Note: every value here is a machine-learned estimate of the named method's result; none was calculated or measured. Some random noise has been added.

Using surrogate r2SCAN+rVV10, we find that the relaxed separation work for Pd(001) bonded to Sr-ended orthorhombic perovskite-type SrSnO3(010) with 3.1e14 atoms/cm² of Mg in between (remark: this method failed a lab check: a work of adhesion's change between two substrates) is 1.7 J/m².
Property: film-substrate work of separation (including relaxation, with the impurity remaining on the surface where it is more stable); system: an overlayer of Pd(001) on bixbyite-type Y2O3(110) with Mn at an areal density of 11.4 nm^-2 at the buried interface (remark: this method failed a lab check: a work of adhesion's change between two substrates); surrogate r2SCAN+rVV10 value: 2.26 J/m².
Note that the surrogate HSE06 defect-pair binding energy (all species neutral, positive for attraction) for the Co interstitial paired with vanadium at a site normally held by Zn at nearest-neighbour distance in ZnTe is 2.2 eV.
In the case of VSi2 on Ge(110) with a single Ta interstitial at the interface (remark: an idealized interface), the segregation energy (final minus initial energy as the dopant leaves the semiconductor interior for the best interface site) from surrogate r2SCAN is -3.5 eV.
This section concerns the first-neighbour pair formed by one Mo atom in place of a host Zr atom and Na at a site normally held by Zr in ZrO2, whose pair binding strength (energy by which the neutral pair lies below its separate neutral constituents) in surrogate HSE06 is about 2.88 eV.
For Bi on the As sublattice adjacent to the Li_i defect in GaAs (F-43m), surrogate HSE06 gives the defect-pair binding energy (all species neutral, positive for attraction) as about 0.4 eV.
